Compound & Space group & Method & Result \\
\hline
Ag2TaIr4Ge3 & P-4m2 & ML-DFT (r2SCAN) & reflectivity at the dip 44.1 % \\
orthorhombic Y$_2$NiC$_2$ & Pnma & ML-DFT (r2SCAN) & width of the photon-energy range with hyperbolic dispersion 0.000 eV \\